Mg0.125Cd0.1875Zn0.6875O/Zn0.9375Cd0.0625O interface, strained to Cd0.125Zn0.875O (0001) | ML-HSE06 with spin–orbit coupling (remark: this method failed a lab check) | conduction band step from the first layer to the second layer 0.1 eV
Ga0.25Al0.75As/Al0.375In0.625P interface, strained to GaAs (001) | ML-HSE06 with spin–orbit coupling (remark: this method failed a lab check) | conduction band step from the first layer to the second layer 0.0 eV
In0.1875Al0.8125As0.625P0.375/InSb0.1875As0.8125 interface, strained to GaSb (001) | ML-HSE06 with spin–orbit coupling (remark: this method failed a lab check) | conduction band step from the first layer to the second layer -0.7 eV
In0.1875Ga0.8125As/Hg0.25Cd0.75S on ZnSe(001) | ML-HSE06 with spin–orbit coupling (remark: this method failed a lab check) | conduction band step from the first layer to the second layer -0.6 eV
Zn0.875Cd0.125O/Zn0.6875Mg0.3125O interface, strained to ZnO (0001) | ML-HSE06 with spin–orbit coupling (remark: this method failed a lab check) | conduction band step from the first layer to the second layer 0.8 eV
In0.6875Al0.0625Ga0.25As/AlP0.1875As0.8125 interface, strained to GaSb (001) | ML-HSE06 with spin–orbit coupling (remark: this method failed a lab check) | conduction band step from the first layer to the second layer 0.6 eV
Sn0.0625Si0.9375/Ga0.75Al0.25As interface, strained to Ge (110) | ML-HSE06 with spin–orbit coupling (remark: this method failed a lab check) | conduction band step from the first layer to the second layer 0.5 eV
In0.125Al0.8125Ga0.0625As0.6875P0.3125/GaP interface, strained to In0.3125Ga0.6875As (001) | ML-HSE06 with spin–orbit coupling (remark: this method failed a lab check) | conduction band step from the first layer to the second layer -0.2 eV